Values estimated by a neural network for materials that may not exist.

ML-r²SCAN run on Sr2BiScO6 [P21/c, monoclinic], neutral bismuth-site vacancy, Bi-rich chemical potentials finished: formation enthalpy = 9.01 eV
ML-r²SCAN+rVV10 run on BaAc4P4S [Cc, monoclinic], Ba–Ac antisite pair, charge: 0 finished: antisite pair formation energy (nearby sites) = 0.30 eV
ML-r²SCAN run on non-crystalline Zr0.48Te0.39Si0.13 (remark: a learned potential made the glass) finished: static relative permittivity = 19.6
ML-r²SCAN+U run on Sr2SnSb2O8 [C2/c] finished: effective mass (holes) = 3.9 m_e
ML-r²SCAN run on SrGdO2F [Pnma] finished: electronic dielectric constant = 3.35
an ML model of the study of adsorption in HSE06 (starting from r²SCAN's structures) run on Ir8Au (001) surface [I4/mmm, tetragonal] finished: H adsorption energy (HSE06) = -0.38 eV
ML-HSE06 run on La3SbSe3 [R3c, rhombohedral] finished: predicted Eg = 1.07 eV
ML-r²SCAN run on Hf [P63/mmc, hexagonal], single scandium impurity atom finished: solution enthalpy referenced to the pure solute element = 0.02 eV
ML-r²SCAN run on calcium ferrite-type SrIn2O4 finished: electronic dielectric constant = 4.18
ML-r²SCAN run on non-crystalline Ti0.35Si0.33Ta0.32Ox (remark: a learned potential made the glass) finished: formation energy = -2.91 eV per atom
ML-r²SCAN+rVV10 run on CsNpS3 [Pm-3m] finished: shear modulus G = 30.4 GPa
ML-HSE06 run on YHf6N9 [R-3, rhombohedral], hafnium-site vacancy (remark: further charges may be stable) finished: (0/-) thermodynamic transition level above the valence band edge = 1.13 eV
ML-r²SCAN run on AlP(110) contacted by Pt3Sn finished: energy per unit interface area = -0.02 J/m2
ML-r²SCAN run on La2FeNiSi2 [P-4m2, tetragonal] finished: predicted Eg = 0.00 eV
ML-r²SCAN run on La4Ga6Sn6Pt [Fm-3m] finished: predicted Eg = 0.00 eV
ML-r²SCAN run on RhGa6 [Ccce], (110) surface finished: specific surface energy = 0.69 J/m2
ML-r²SCAN run on Si(110) contacted by YAu, with Sr segregated at the interface finished: energy per unit interface area = 0.17 J/m2
ML-r²SCAN run on Ni2MnS3 [P63/mmc, hexagonal], Mn–Ni antisite pair, charge: 0 finished: antisite pair formation energy (nearby sites) = 0.46 eV
ML-HSE06 run on RbNaTiF6 [P312], Rb on F's site (remark: further charges may be stable) finished: (0/-) thermodynamic transition level above the valence band edge = 6.97 eV
ML-r²SCAN run on Co5PdPt6 [Cmmm, orthorhombic], Pt–Pd antisite pair, charge: 0 finished: antisite pair formation energy (nearby sites) = 0.00 eV
ML-r²SCAN+rVV10 with HSE06 band edges run on film of orthorhombic In4Se3(010) on cubic SrTiO3(110) finished: valence-band edge of the film above that of the substrate = 2.65 eV
ML-r²SCAN+U+rVV10 run on InAl2TiO6 [P63/m, hexagonal] (remark: without LO-TO splitting) finished: highest-frequency Γ mode without LO–TO splitting = 851 cm^-1
ML-r²SCAN run on Ag4V2O7 [C2/c], (11-1) surface finished: ionization potential (IP) = 6.00 eV
ML-r²SCAN run on HfZrMg4 [Amm2] finished: intraband plasma frequency = 3.07 eV